ML-r2SCAN+rVV10 with HSE06 band edges gives Zn(0001) on SrO(001) (rock salt structure) an electron Schottky barrier of 2.18 eV.
ML-r2SCAN+rVV10 with HSE06 band edges gives lead(111) on top of rutile-type titanium dioxide (100) an electron Schottky barrier of 0.31 eV.
ML-r2SCAN+rVV10 with HSE06 band edges gives iridium(111) on top of La-terminated lanthanum oxyorthosilicate (010) an electron Schottky barrier of 3.09 eV.
ML-r2SCAN+rVV10 with HSE06 band edges gives titanium nitride (001) on top of YLF(101) an electron Schottky barrier of 2.59 eV.
ML-r2SCAN+rVV10 with HSE06 band edges predicts that iron(110) on top of Si-terminated lanthanum oxyorthosilicate (010) has an electron Schottky barrier of 2.02 eV.
ML-r2SCAN+rVV10 with HSE06 band edges predicts that lead(111) on top of brookite-type titanium dioxide (110) has an electron Schottky barrier of 0.43 eV.
ML-r2SCAN+rVV10 with HSE06 band edges predicts that Rh(111) on Ga2O3(0001) (corundum structure) has an electron Schottky barrier of 2.14 eV.
ML-r2SCAN+rVV10 with HSE06 band edges predicts that rhodium(001) on top of aluminum nitride (11−20) has an electron Schottky barrier of 3.32 eV.
ML-r2SCAN+rVV10 with HSE06 band edges predicts that cadmium(0001) on top of potassium chloride (001) has an electron Schottky barrier of 2.77 eV.
ML-r2SCAN+rVV10 with HSE06 band edges predicts that CuZn(110) on top of lanthanum aluminate (10−10) has an electron Schottky barrier of 1.87 eV.
ML-r2SCAN+rVV10 with HSE06 band edges predicts that nickel(111) on top of lead fluoride (110) has an electron Schottky barrier of 2.43 eV.
ML-r2SCAN+rVV10 with HSE06 band edges gives iridium(111) on top of potassium bromide (001) an electron Schottky barrier of 3.00 eV.
ML-r2SCAN+rVV10 with HSE06 band edges predicts that lanthanum(111) on top of Ca-terminated calcium zirconate (010) has an electron Schottky barrier of 0.84 eV.
ML-r2SCAN+rVV10 with HSE06 band edges predicts that iridium(001) on top of potassium chloride (001) has an electron Schottky barrier of 3.19 eV.
ML-r2SCAN+rVV10 with HSE06 band edges predicts that CuPd(110) on top of K-terminated potassium magnesium fluoride (001) has an electron Schottky barrier of 5.57 eV.
ML-r2SCAN+rVV10 with HSE06 band edges gives titanium nitride (001) on top of lead tungstate (101) an electron Schottky barrier of 0.84 eV.
ML-r2SCAN+rVV10 with HSE06 band edges predicts that Au(111) on Ca-ended CaZrO3(010) (orthorhombic perovskite structure) has an electron Schottky barrier of 3.02 eV.
ML-r2SCAN+rVV10 with HSE06 band edges gives platinum(001) on top of BaO-terminated barium titanate (001) an electron Schottky barrier of 1.92 eV.
ML-r2SCAN+rVV10 with HSE06 band edges gives titanium aluminide (101) on top of aluminum nitride (10−10) an electron Schottky barrier of 2.65 eV.
ML-r2SCAN+rVV10 with HSE06 band edges gives zinc(0001) on top of Si-terminated lanthanum oxyorthosilicate (010) an electron Schottky barrier of 2.11 eV.
ML-r2SCAN+rVV10 with HSE06 band edges gives Pt3Sn(111) on top of Sr-terminated strontium hafnate (010) an electron Schottky barrier of 2.96 eV.
ML-r2SCAN+rVV10 with HSE06 band edges predicts that Ca(111) on SrMoO4(001) (scheelite structure) has an electron Schottky barrier of 0.46 eV.
ML-r2SCAN+rVV10 with HSE06 band edges predicts that CuZn(110) on top of sodium tantalate (120) has an electron Schottky barrier of 0.13 eV.
ML-r2SCAN+rVV10 with HSE06 band edges gives chromium(110) on top of 4H-type silicon carbide (11−20) an electron Schottky barrier of 1.35 eV.
ML-r2SCAN+rVV10 with HSE06 band edges predicts that ruthenium(0001) on top of beryllium oxide (10−10) has an electron Schottky barrier of 5.49 eV.
ML-r2SCAN+rVV10 with HSE06 band edges predicts that indium(101) on top of yttrium orthoaluminate (010) has an electron Schottky barrier of 3.52 eV.
ML-r2SCAN+rVV10 with HSE06 band edges gives antimony(0001) on top of yttrium orthoaluminate (100) an electron Schottky barrier of 3.80 eV.
ML-r2SCAN+rVV10 with HSE06 band edges gives aluminum(001) on top of bismuth oxide (−101) an electron Schottky barrier of 1.07 eV.
ML-r2SCAN+rVV10 with HSE06 band edges predicts that Ba(110) on HfGeO4(001) (scheelite structure) has an electron Schottky barrier of 1.33 eV.
ML-r2SCAN+rVV10 with HSE06 band edges gives iridium(001) on top of lithium tantalate (11−20) an electron Schottky barrier of 1.94 eV.
ML-r2SCAN+rVV10 with HSE06 band edges gives Cu3Au(111) on top of zinc tungstate (010) an electron Schottky barrier of 0.77 eV.
ML-r2SCAN+rVV10 with HSE06 band edges predicts that tantalum(110) on top of barium sulfate (100) has an electron Schottky barrier of 2.74 eV.